Compound, Space group, Case, Functional, Remark, Result
film of MoPt2Si3 on InGaP2(110), -, -, ML-r²SCAN with HSE06 band edges, this method failed a lab check, electron barrier 0.9 eV
MgBe5P4, P2/m, -, ML-DFT (r2SCAN), -, electron effective mass 0.3 m_e
film of ScNi2Ga on GaSb(110), -, -, ML-DFT (r2SCAN), -, interface energy 0.3 J/m²
ZrTi2C3, Immm, (010) surface, ML-RPBE, -, adsorption energy of CO by RPBE -1.2 eV
Tb2MgS4, I-42d, "(101) surface, from the bulk band edges", ML-DFT (r2SCAN), 4f levels left out, ionization potential 6.0 eV
a-SiO2/a-HfO2 (Hf oxide layer), -, -, ML-DFT (r2SCAN), a learned potential made the glass; this method failed a lab check; the HfO2 is largely crystalline, threshold shift -0.17 V
Ta2C on InGaP2(001), -, -, ML-r²SCAN with HSE06 band edges, this method failed a lab check, electron barrier 0.7 eV
SrCeSe2, "R-3m, rhombohedral", -, ML-DFT (r2SCAN), -, predicted band gap 0.0 eV